Neural-network predictions for real and hypothetical materials (not simulated directly)

When the CrSBr bilayer is calculated with ML-r2SCAN+rVV10 (remark: this method failed a lab check), the work of separation is 0.239 J/m^2.
When the Bi2Te2S bilayer is calculated with ML-r2SCAN+rVV10 (remark: this method failed a lab check), the work of separation is 0.289 J/m^2.